Rough figures, taken from calculations and perturbed at random

Formula  Space group  Case  Method  Remark  Result
sapphire (Al2O3)  -  C-on-Al substitution in the first coordination shell of the Cl-on-O substitution  approximate HSE06  C_Al–Cl_O can rearrange into a lower defect  ε(+2/+1) above the valence band maximum 4.63 eV
sinoite (Si2N2O)  -  complex of a vacancy on the N sublattice and the Si vacancy at nearest-neighbour separation  approximate HSE06  v_N–v_Si(-1) can rearrange into a lower defect; v_N–v_Si(-2) can rearrange into a lower defect; v_N–v_Si can rearrange into a lower defect  -1/-2 level, VBM-referenced 2.49 eV
wurtzite ZnO  -  Cu-on-Zn substitution next to one Cl atom in place of a host O atom  approximate HSE06  -  binding energy, neutral complex from neutral partners 0.62 eV
C  Fd-3m  La migration by the interstitial mechanism, diamond-cubic, charge +3  approximate HSE06  In r2SCAN, with 2 unpaired electrons, a form that isn't compact lies up to 1.6 eV below the one that the barrier counts from  migration enthalpy (in all three dimensions) 2.67 eV
zinc-blende ZnTe  -  Al_Zn-V_Te pair  approximate HSE06  Al_Zn–v_Te can rearrange into a lower defect; v_Te can rearrange into a lower defect  binding energy when E_F lies at the valence band's top -1.16 eV
Ge-I  -  P_Ge substitutional defect and one P atom in place of a host Ge atom side by side  approximate HSE06  -  binding energy (positive if they attract) (P_Ge(+1) + P_Ge(+1) + 2 e⁻ → P_Ge–P_Ge(0)) 0.15 eV
w-AlN  -  interstitial H atom immediately neighbouring the N interstitial  approximate HSE06  -  association energy for H_i(-1) + N_i(-1) → H_i–N_i(-2) -0.1 eV
baddeleyite-type HfO2  -  substitutional S on the O sublattice paired with a N atom at an interstitial site  approximate HSE06  S_O–N_i(+1) can rearrange into a lower defect; S_O–N_i(-1) can rearrange into a lower defect; S_O–N_i can rearrange into a lower defect; a level of S_O–N_i may be missing  ε(+1/-1) − E_V 3.09 eV
SrTiO3  -  +2 state of Ca_i, tetragonal  approximate HSE06  -  migration enthalpy (in all three dimensions) 1.25 eV
β-Ga2O3  -  F interstitial with charge -1  approximate HSE06  -  migration enthalpy (along [0 1 0]) 0.84 eV
La2O3  -  interstitial Pd carrying total charge 0, hexagonal  approximate r2SCAN  -  diffusion barrier (within the (0 0 1) plane) 0.19 eV
bulk 2H-WS2  -  Re atom occupying a W site paired with a vacant S site  approximate HSE06  the donor level of Re_W is probably too deep  binding energy (positive if they attract) (Re_W(+1) + v_S(0) → Re_W–v_S(+1)) 0.16 eV